Estimated by a model fitted to DFT

Calculations on the (Cu_Al + Niᵢ) complex in α-Al₂O₃ (#167) with estimated HSE06 (remark: shallow levels aren't counted) yield a transition level above valence band (+2/+1) of 1.37 eV.

With surrogate HSE06, we obtain for the (In_Ga + W_Ga) complex in zincblende GaAs a binding energy (positive if they attract) (between neutral defects) of 0.05 eV.

Calculations on iron interstitial migration in HfO₂ (#14) (monoclinic, q = +2) with ML-estimated r²SCAN yield a migration barrier of 3.51 eV.

Calculations on the (Cd_Ga + Si_N) complex in wurtzite GaN (#186) with ML-estimated HSE06 (remark: shallow levels aren't counted) yield a transition level below conduction band (0/-1) of 1.55 eV.

Calculations on Na on Ti's site next to S on O's site in rutile TiO2 (P42/mnm) with ML-estimated HSE06 yield a binding energy (positive if they attract) (Na_Ti(-3) + S_O(+2) → Na_Ti–S_O(-1)) of 0.73 eV.

Calculations on lanthanum interstitial migration in CaF₂ (#225) (fluorite-type, q = +3) with ML-predicted r²SCAN yield a migration barrier of 2.86 eV.

Calculations on the (V_Cd + Oᵢ) complex in sphalerite-type CdTe with estimated HSE06 (remark: shallow levels aren't counted) yield a transition level above valence band (-1/-2) of 0.77 eV.

Calculations on Ca on Cu's site next to Re on Cu's site in Cu2O (Pn-3m) with ML-predicted HSE06 yield a binding energy (positive if they attract) (Ca_Cu(+1) + Re_Cu(+2) → Ca_Cu–Re_Cu(+3)) of -0.7 eV.

With ML-predicted HSE06, we obtain for the (Ag_C + V_C) complex in 4H-SiC (#186) a binding energy (positive if they attract) (Ag_C(-3) + v_C(0) → Ag_C–v_C(-3)) of 2.51 eV.

Calculations on the (Pt_Si + Coᵢ) complex in diamond cubic Si with ML-HSE06 yield a binding energy (positive if they attract) (Pt_Si(0) + Co_i(+1) → Pt_Si–Co_i(+1)) of 0.63 eV.

With ML-HSE06, we obtain for the (Be_In + Na_In) complex in bixbyite In₂O₃ (#206) (remark: shallow levels aren't counted) a transition level above valence band (+1/0) of 0.67 eV.

Calculations on Pt migration by the interstitial mechanism in Si3N4 (P63/m) (β-phase, charge +1) with estimated r²SCAN yield a migration barrier of 0.57 eV.

With ML-estimated HSE06, we obtain for the (P_Al + V_N) complex in wurtzite AlN (#186) (remark: shallow levels aren't counted) a transition level above valence band (0/-1) of 4.25 eV.

Calculations on beryllium interstitial migration in ZnSe (#216) (zinc-blende, q = +2) with ML-predicted HSE06 yield a migration barrier of 0.63 eV.

Calculations on the (Ca_Zr + Oᵢ) complex in monoclinic ZrO₂ with estimated HSE06 yield a binding energy (positive if they attract) (Ca_Zr(-2) + O_i(0) → Ca_Zr–O_i(-2)) of 0.5 eV.

Calculations on zinc-vacancy-assisted migration of zinc-site zirconium in ZnS (#216) (zinc-blende, q = -2) with ML-predicted r²SCAN yield a migration barrier of 1.66 eV.

With ML-estimated HSE06, we obtain for the (C_Mo + Feᵢ) complex in 2H-MoS₂ (#194) (remark: shallow levels aren't counted) a transition level below conduction band (0/-1) of 0.14 eV.

With ML-HSE06, we obtain for K on B's site next to Te on As's site in cubic BAs (F-43m) a binding energy (positive if they attract) (K_B(0) + Te_As(+1) → K_B–Te_As(+1)) of 0.61 eV.

With ML-predicted HSE06, we obtain for the (N_Se + Fᵢ) complex in 2H-WSe₂ a binding energy (positive if they attract) (between neutral defects) of 0.3 eV.

With estimated r²SCAN, we obtain for sulfur interstitial migration in MgO (#225) (rock-salt, q = -2) a migration barrier of 1.89 eV.

With ML-estimated HSE06, we obtain for the (P_Si + Coᵢ) complex in zincblende SiGe (#216) (ordered arrangement of the alloy atoms) a binding energy (positive if they attract) (P_Si(+1) + Co_i(0) → P_Si–Co_i(+1)) of 0.06 eV.

Calculations on molybdenum interstitial migration in ZnTe (#216) (zinc-blende, q = +1) with ML-HSE06 yield a migration barrier of 1.05 eV.

Calculations on Be on B's site next to interstitial Mn in BN (F-43m) with ML-HSE06 yield a binding energy (positive if they attract) (Be_B(-1) + Mn_i(0) → Be_B–Mn_i(-1)) of 0.52 eV.

With estimated HSE06, we obtain for the (Fᵢ + Kᵢ) complex in α-quartz GeO₂ a binding energy (positive if they attract) (between neutral defects) of 4.92 eV.